Machine-learning estimates, not calculations

When trigonal Ni2In3(10-10) with an orthorhombic Cu3Ge(001) overlayer is calculated with surrogate r2SCAN+rVV10, the separation work is 2.28 J/m².

When α-Al(111) with a CsCl-type SmRh(100) overlayer is calculated with surrogate r2SCAN+rVV10, the separation work is 4.19 J/m².